Formula, Symmetry, Theory, Vibrational free energy (50 K) [meV/atom]
Mn3CoO8, P63mc, ML-r²SCAN+U, 82.7
ZnGeB6As2P6, C2, ML-DFT (r2SCAN), 80.1